Machine-learning estimates, not calculations

Task: estimate the ML-estimated r2SCAN+rVV10 result for AgMg(110) on AlF3(01−12) (rhombohedral trifluoride structure) (remark: this method failed a lab check: a work of adhesion's change between two substrates).
Answer: W_sep 0.61 J/m²

Task: estimate the ML-estimated r2SCAN+rVV10 result for Pd7Se4(110)/Ti5Al2C3(0001).
Answer: W_sep 4.38 J/m²

Q: What does ML-estimated r2SCAN+rVV10 give for P63/mmc ZrNi3(10-10) on R-3m B(10-11) (remark: this method failed a lab check: work of separation)?
A: The W_sep is 4.75 J/m².

Q: What does ML-estimated r2SCAN+rVV10 give for P-62m TaN(10-10) on P42/mnm CoGa3(111)?
A: The W_sep is 2.93 J/m².

Q: What does ML-estimated r2SCAN+rVV10 give for Pm-3n V3Si(100) on P-3m1 Ho2O2Se(0001) (remark: this method failed a lab check: work of separation)?
A: The W_sep is 2.05 J/m².

Task: estimate the ML-estimated r2SCAN+rVV10 result for CuAl(11-2)/CaCd2Sb2(01-11) (remark: this method failed a lab check: work of separation).
Answer: W_sep 1.28 J/m²

Q: What does ML-estimated r2SCAN+rVV10 give for Be(0001) on NiGe(011) (MnP structure) (remark: this method has passed no lab check, and failed one on pairs that react)?
A: The W_sep is 2.03 J/m².

Q: What does ML-estimated r2SCAN+rVV10 give for Ru(10-11)/ScGe2(001)?
A: The W_sep is 4.11 J/m².

Task: estimate the ML-estimated r2SCAN+rVV10 result for Nb3Sn(100)/Ta(100).
Answer: W_sep 4.36 J/m²

Task: estimate the ML-estimated r2SCAN+rVV10 result for TiSi2(021) (Cmcm)/GaP(110) (remark: this method failed a lab check: work of separation).
Answer: W_sep 1.39 J/m²

Task: estimate the ML-estimated r2SCAN+rVV10 result for LaZn5(0001)/InSb(111)A (remark: this method failed a lab check: work of separation).
Answer: W_sep 1.43 J/m²

Q: What does ML-estimated r2SCAN+rVV10 give for β-Co(100)/t-ZrO2(101) (remark: this method failed a lab check: work of separation)?
A: The W_sep is 1.52 J/m².